Machine-learning estimates, not calculations

{"compound": "Pm3̄m ScPt₃(111)/Pmc2₁ InGaN₂(010) [wurtzite (10-10)] junction", "method": "ML-predicted r2SCAN+rVV10", "remark": "this method failed a lab check: work of separation", "W_sep [J m-2]": 2.58}
{"compound": "C2/m cobalt monogermanide (001)/P6₃mc cadmium bromide (0001) junction", "method": "ML-predicted r2SCAN+rVV10", "remark": "this method failed a lab check: work of separation", "W_sep [J m-2]": 0.79}
{"compound": "Fd3̄m PrPt₂(111)/I4₁/amd yttrium disilicide (001) junction", "method": "ML-predicted r2SCAN+rVV10", "W_sep [J m-2]": 3.22}
{"compound": "P6₃/mmc yttrium fluorosulfide (0001)/R3̄m RbLuSe₂(0001) junction", "method": "ML-predicted r2SCAN+rVV10", "W_sep [J m-2]": 1.05}